## CsScAg$_{2}$S$_{4}$ [R$\bar{3}$m]
ML-r²SCAN+rVV10 results
44 component of the elastic stiffness tensor in Voigt notation: 10.2 GPa

## Zr$_{2}$ZnIn$_{3}$ [C2/m]
ML-r²SCAN results
44 component of the elastic stiffness tensor in Voigt notation: 64.8 GPa

## PuScIn$_{7}$Cu$_{2}$Ge [Pmm2]
ML-r²SCAN results
44 component of the elastic stiffness tensor in Voigt notation: 34.9 GPa

## Zr$_{5}$Zn$_{2}$Sn$_{4}$ [C2/m]
ML-r²SCAN results
44 component of the elastic stiffness tensor in Voigt notation: 67.2 GPa

## Li3CoN2 [Ibam]
ML-r²SCAN results
44 component of the elastic stiffness tensor in Voigt notation: 53.5 GPa

## BaCa$_{2}$Mo$_{2}$O$_{9}$ [Cc]
ML-r²SCAN results
44 component of the elastic stiffness tensor in Voigt notation: 30.1 GPa

## MgNb$_{2}$O$_{3}$(PO$_{4}$)$_{2}$ [R$\bar{3}$c]
ML-r²SCAN results
44 component of the elastic stiffness tensor in Voigt notation: 61.6 GPa

## Rb$_{2}$GeP$_{4}$O$_{13}$ [P$\bar{1}$]
ML-r²SCAN results
44 component of the elastic stiffness tensor in Voigt notation: 22.7 GPa

## Sr4AgGe3 [Pmm2]
ML-r²SCAN results
44 component of the elastic stiffness tensor in Voigt notation: 22.0 GPa

## Ba$_{5}$Sr$_{5}$Nb$_{4}$O$_{20}$ [R3m]
ML-r²SCAN and HSE06 results
44 component of the elastic stiffness tensor in Voigt notation: 48.3 GPa

## Ra2VHfO6 [P21/c]
ML-r²SCAN+U results
44 component of the elastic stiffness tensor in Voigt notation: 93.9 GPa

## Y4Pd3Co [Pm]
ML-r²SCAN results
44 component of the elastic stiffness tensor in Voigt notation: 34.3 GPa

## orthorhombic C2H8Tl2F6LiNO [Cmcm]
ML-r²SCAN+rVV10 results
44 component of the elastic stiffness tensor in Voigt notation: 6.7 GPa

## C$_{28}$H$_{22}$N$_{2}$O$_{18}$Tb$_{2}$ [P$\bar{1}$]
ML-r²SCAN+rVV10 results
44 component of the elastic stiffness tensor in Voigt notation: 12.6 GPa

## AgAuGd3 [Cm]
ML-r²SCAN results
44 component of the elastic stiffness tensor in Voigt notation: 25.6 GPa

## Sc$_{8}$O$_{6}$N [Fm$\bar{3}$m]
ML-r²SCAN results
44 component of the elastic stiffness tensor in Voigt notation: 105.1 GPa

## Bi$_{4}$SnS$_{2}$ [P$\bar{4}$m2]
ML-r²SCAN+rVV10 results
44 component of the elastic stiffness tensor in Voigt notation: 8.9 GPa

## Sr$_{2}$TiAg$_{4}$Cu$_{3}$ [P$\bar{4}$m2]
ML-r²SCAN results
44 component of the elastic stiffness tensor in Voigt notation: 23.7 GPa

## Ti$_{4}$Fe$_{14}$Sn$_{7}$BiB$_{2}$P$_{12}$ [Amm2]
ML-r²SCAN results
44 component of the elastic stiffness tensor in Voigt notation: 67.2 GPa

## Ca$_{4}$InS$_{5}$ [I4/mmm]
ML-r²SCAN+rVV10 results
44 component of the elastic stiffness tensor in Voigt notation: 29.9 GPa

## Mn$_{6}$Zn$_{3}$Pd$_{2}$Au [P4/mmm]
ML-r²SCAN results
44 component of the elastic stiffness tensor in Voigt notation: 83.6 GPa

## BaNi2ZnGa [I-4m2]
ML-r²SCAN results
44 component of the elastic stiffness tensor in Voigt notation: 30.4 GPa

## SrYCuSi$_{3}$ [Fmmm]
ML-r²SCAN results
44 component of the elastic stiffness tensor in Voigt notation: 55.3 GPa

## Al$_{9}$Cd$_{12}$Si$_{10}$Sn$_{5}$ [P$\bar{6}$m2]
ML-r²SCAN results
44 component of the elastic stiffness tensor in Voigt notation: 18.9 GPa

## Sb$_{3}$NBi [Cmmm]
ML-r²SCAN results
44 component of the elastic stiffness tensor in Voigt notation: 8.1 GPa

## Ir$_{5}$Zn$_{3}$ [Cmmm]
ML-r²SCAN results
44 component of the elastic stiffness tensor in Voigt notation: 136.0 GPa

## Bi$_{2}$W$_{2}$Se$_{5}$S$_{3}$ [P$\bar{4}$m2]
ML-r²SCAN results
44 component of the elastic stiffness tensor in Voigt notation: 8.1 GPa

## Cs$_{2}$TaNiAs$_{2}$ [P$\bar{4}$m2]
ML-r²SCAN+rVV10 results
44 component of the elastic stiffness tensor in Voigt notation: 5.8 GPa

## MgY$_{2}$Sb$_{2}$ [P4/mbm]
ML-r²SCAN+rVV10 results
44 component of the elastic stiffness tensor in Voigt notation: 50.7 GPa

## AsWMoO$_{6}$ [P$\bar{3}$1c]
ML-r²SCAN+U results
44 component of the elastic stiffness tensor in Voigt notation: 70.1 GPa

## Sc$_{6}$SnGe$_{2}$S$_{3}$ [Cmcm]
ML-r²SCAN results
44 component of the elastic stiffness tensor in Voigt notation: 46.9 GPa

## Ti2CuSi4RhS2 [Cm]
ML-r²SCAN results
44 component of the elastic stiffness tensor in Voigt notation: 76.0 GPa